Estimated by a model fitted to DFT

At the estimated DFT-HSE06 level, a defect pair of a Ca substitutional on Al and a Zn substitutional on Al (CaAl–ZnAl) in alpha-Al$_2$O$_3$ in #167 shows a pair binding energy (($\mathrm{Ca_{Al}}$-$\mathrm{Zn_{Al}}$)$^{-2}$ from $\mathrm{Ca_{Al}}^{-1}$ + $\mathrm{Zn_{Al}}^{-1}$, positive = bound) of -0.44 eV. At the ML-DFT-HSE06 level, a defect pair of a Mg substitutional on Ca and interstitial Be ($\mathrm{Mg_{Ca}}$–$\mathrm{Be_{i}}$) in CaF$_2$ in #225 shows a pair binding energy (($\mathrm{Mg_{Ca}}$-$\mathrm{Be_{i}}$)$^{0}$ from $\mathrm{Mg_{Ca}}^{0}$ + $\mathrm{Be_{i}}^{0}$, positive = bound) of 0.55 eV. At the surrogate DFT-HSE06 level, a defect pair of Pd on a lattice site and interstitial Cu ($\mathrm{Pd_{Si}}$–$\mathrm{Cu_{i}}$) in diamond cubic Si shows a pair binding energy (($\mathrm{Pd_{Si}}$-$\mathrm{Cu_{i}}$)$^{0}$ from $\mathrm{Pd_{Si}}^{-1}$ + $\mathrm{Cu_{i}}^{+1}$, positive = bound) of 0.87 eV. At the ML-DFT-HSE06 level, a defect pair of an As substitutional on O and interstitial Na ($\mathrm{As_{O}}$–$\mathrm{Na_{i}}$) in quartz (SiO$_2$) in #154 shows a pair binding energy (neutral defects, positive = bound) of 4.89 eV. According to estimated DFT-HSE06, a defect pair of a C substitutional on Si and a C substitutional on Si (CSi–CSi) in beta-Si$_3$N$_4$ has a pair binding energy (($\mathrm{C_{Si}}$-$\mathrm{C_{Si}}$)$^{0}$ from $\mathrm{C_{Si}}^{0}$ + $\mathrm{C_{Si}}^{0}$, positive = bound) of 0.48 eV. At the ML-predicted DFT-HSE06 level, a defect pair of an As substitutional on N and a Ge substitutional on Al (AsN–GeAl) in wurtzite AlN shows a pair binding energy (($\mathrm{As_{N}}$-$\mathrm{Ge_{Al}}$)$^{+3}$ from $\mathrm{As_{N}}^{+2}$ + $\mathrm{Ge_{Al}}^{+1}$, positive = bound) of -0.84 eV. At the ML-DFT-HSE06 level, La on Si's site next to Mg on Si's site in 4H-SiC in P63mc shows a pair binding energy (($\mathrm{La_{Si}}$-$\mathrm{Mg_{Si}}$)$^{+1}$ from $\mathrm{La_{Si}}^{+1}$ + $\mathrm{Mg_{Si}}^{0}$, positive = bound) of 0.74 eV. According to ML-estimated DFT-HSE06, Ca on W's site next to Ni on W's site in 2H-WSe2 in P63/mmc has a pair binding energy (($\mathrm{Ca_{W}}$-$\mathrm{Ni_{W}}$)$^{-3}$ from $\mathrm{Ca_{W}}^{-2}$ + $\mathrm{Ni_{W}}^{-1}$, positive = bound) of -0.2 eV. At the estimated DFT-HSE06 level, a defect pair of a Ba substitutional on Ga and a Ga vacancy (BaGa–VGa) in β-Ga$_2$O$_3$ in #12 shows a pair binding energy (($\mathrm{Ba_{Ga}}$-$\mathrm{V_{Ga}}$)$^{-1}$ from $\mathrm{Ba_{Ga}}^{-1}$ + $\mathrm{V_{Ga}}^{0}$, positive = bound) of 2.07 eV. At the surrogate DFT-HSE06 level, a defect pair of a B substitutional on Hf and interstitial H ($\mathrm{B_{Hf}}$–$\mathrm{H_{i}}$) in hafnon (HfSiO$_4$) shows a pair binding energy (($\mathrm{B_{Hf}}$-$\mathrm{H_{i}}$)$^{-4}$ from $\mathrm{B_{Hf}}^{-3}$ + $\mathrm{H_{i}}^{-1}$, positive = bound) of 0.17 eV. According to ML-estimated DFT-HSE06, interstitial Co next to interstitial Li in zinc-blende ZnS in F-43m has a pair binding energy (neutral defects, positive = bound) of 1.14 eV. According to ML-DFT-HSE06, a defect pair of a Ca substitutional on Hf and interstitial N ($\mathrm{Ca_{Hf}}$–$\mathrm{N_{i}}$) in monoclinic HfO$_2$ in #14 has a pair binding energy (neutral defects, positive = bound) of 3.77 eV. At the ML-estimated DFT-HSE06 level, O on Te's site next to Si on Te's site in zinc-blende CdTe in F-43m shows a pair binding energy (($\mathrm{O_{Te}}$-$\mathrm{Si_{Te}}$)$^{0}$ from $\mathrm{O_{Te}}^{0}$ + $\mathrm{Si_{Te}}^{0}$, positive = bound) of 0.27 eV. According to ML-estimated DFT-HSE06, a defect pair of a Hf substitutional on Ga and an I substitutional on N (HfGa–IN) in wurtzite GaN has a pair binding energy (neutral defects, positive = bound) of 0.21 eV. According to ML-estimated DFT-HSE06, a defect pair of a N substitutional on O and interstitial Na ($\mathrm{N_{O}}$–$\mathrm{Na_{i}}$) in bixbyite In$_2$O$_3$ in #206 has a pair binding energy (($\mathrm{N_{O}}$-$\mathrm{Na_{i}}$)$^{0}$ from $\mathrm{N_{O}}^{-1}$ + $\mathrm{Na_{i}}^{+1}$, positive = bound) of 0.49 eV. At the surrogate DFT-HSE06 level, a defect pair of a Sn substitutional on Ga and a Ti substitutional on Ga (SnGa–TiGa) in InGaZnO$_4$ in #10 (ordered alloy) shows a pair binding energy (($\mathrm{Sn_{Ga}}$-$\mathrm{Ti_{Ga}}$)$^{+2}$ from $\mathrm{Sn_{Ga}}^{+1}$ + $\mathrm{Ti_{Ga}}^{+1}$, positive = bound) of -0.29 eV. According to ML-DFT-HSE06, a defect pair of a Cu substitutional on Ge and a Mg substitutional on Ge (CuGe–MgGe) in α-quartz GeO$_2$ in #152 has a pair binding energy (($\mathrm{Cu_{Ge}}$-$\mathrm{Mg_{Ge}}$)$^{-2}$ from $\mathrm{Cu_{Ge}}^{-1}$ + $\mathrm{Mg_{Ge}}^{-1}$, positive = bound) of 0.8 eV. According to surrogate DFT-HSE06, a defect pair of a Ti substitutional on Zr and an Y substitutional on Zr (TiZr–YZr) in ordered Hf$_{0.5}$Zr$_{0.5}$O$_2$ in #7 (ordered alloy) has a pair binding energy (($\mathrm{Ti_{Zr}}$-$\mathrm{Y_{Zr}}$)$^{0}$ from $\mathrm{Ti_{Zr}}^{0}$ + $\mathrm{Y_{Zr}}^{0}$, positive = bound) of 0.26 eV. According to ML-predicted DFT-HSE06, As on P's site next to Cu on In's site in zinc-blende InP in F-43m has a pair binding energy (E$_F$ at the CBM, positive = bound) of 0.15 eV. At the surrogate DFT-HSE06 level, a defect pair of an As substitutional on O and an As substitutional on O (AsO–AsO) in rutile SnO$_2$ in #136 shows a pair binding energy (($\mathrm{As_{O}}$-$\mathrm{As_{O}}$)$^{+8}$ from $\mathrm{As_{O}}^{+3}$ + $\mathrm{As_{O}}^{+5}$, positive = bound) of -2.08 eV. According to estimated DFT-HSE06, a defect pair of an Ag substitutional on Zr and a La substitutional on Zr (AgZr–LaZr) in monoclinic ZrO$_2$ in #14 has a pair binding energy (($\mathrm{Ag_{Zr}}$-$\mathrm{La_{Zr}}$)$^{+1}$ from $\mathrm{Ag_{Zr}}^{+1}$ + $\mathrm{La_{Zr}}^{0}$, positive = bound) of 0.95 eV. According to estimated DFT-HSE06, a defect pair of a F substitutional on S and a Ta substitutional on W (FS–TaW) in 2H-WS$_2$ has a pair binding energy (neutral defects, positive = bound) of 1.65 eV. At the estimated DFT-HSE06 level, Be on Al's site next to P on Al's site in zinc-blende AlAs in F-43m shows a pair binding energy (neutral defects, positive = bound) of 1.69 eV. According to ML-estimated DFT-HSE06, a defect pair of a Be substitutional on La and a Sn substitutional on Al (BeLa–SnAl) in rhombohedral LaAlO$_3$ has a pair binding energy (E$_F$ at midgap, positive = bound) of 0.55 eV.